| crystal | space group | case | method | remark | result |
|---|---|---|---|---|---|
| LiYP4O12 | C2/c | - | ML-r2SCAN meta-GGA | without LO-TO splitting | top optical phonon 1327 cm-1 |
| a-Sr0.8Ti0.2O1.2/1L WS2 interface | - | - | ML-r2SCAN with hybrid band edges | a learned potential made the glass; this method failed a lab check | electron barrier 3.15 eV |
| BaCaO6Te2 | C2/c, no. 15 | - | ML-HSE06 hybrid DFT | - | estimated band gap 4.52 eV |
| C | P63/mmc | dilute Nb solute | ML-r2SCAN+rVV10 | - | heat of solution from its element 4.83 eV |
| LaGaPdO5 | C2/c | - | ML-r2SCAN meta-GGA | - | mean electron mass 1.05 m_e |
| diniobium pentoxide | C2/c, no. 15 | oxygen self-interstitial (O_{i}), defect formation energy minimized over growth conditions | ML-r2SCAN with HSE06 band edges | further charges may be stable | formation energy with Fermi level in mid gap 2.62 eV |
| a-Zr0.41Lu0.32Hf0.27O0.754N0.724 | - | - | ML-r2SCAN with HSE06's shift | a learned potential made the glass; this method failed a lab check | estimated Tauc gap 3.12 eV |
| In0.375Al0.625As0.4375Sb0.5625/In0.3125Al0.625Ga0.0625Sb heterostructure, (001) orientation, at the in-plane lattice constant of In0.25Al0.75As0.25Sb0.75 | - | - | ML-HSE06+SOC | this method failed a lab check | hole barrier from the first layer into the second -0.31 eV |
| cubic LaCd (100) contact to orthorhombic CaZrO3 (100) | - | - | ML-r2SCAN+rVV10 with HSE06 band edges | this method failed a lab check | electron barrier 0.64 eV |
| CuPt2Sn | Pmmn, no. 59 | - | ML-r2SCAN meta-GGA | - | estimated band gap 0.00 eV |
| Al4Mg4S5Te5 | P-1, no. 2 | (1 -1 0) face, from the bulk band edges | ML-r2SCAN meta-GGA | - | ionization energy 5.91 eV |
| Co5W | C2/m, no. 12 | (3 1 1) face | ML-r2SCAN meta-GGA | - | work function 4.98 eV |
| Au3Fe3In6Si | P63/mmc, no. 194 | - | ML-DFT (PBEsol) | - | shear modulus 38.1 GPa |
| lithium scandium oxide | R-3m, no. 166 | Sc and Li on each other's sites, charge: 0 | ML-r2SCAN meta-GGA | - | energy to exchange two nearby atoms 1.65 eV |
| Fe3HSe4 | P-1 | (001) surface | ML-r2SCAN+rVV10 | - | ionization energy 5.57 eV |
| β-Al0.25In0.25Ga1.5O3/β-(AlxIn1−x)2O3 (x = 0.75) heterostructure, (010) orientation, at the in-plane lattice constant of β-Al1.5Ga0.5O3 | - | - | an ML model of a dielectric-dependent hybrid+SOC | this method failed a lab check | hole barrier from the first layer into the second 0.27 eV |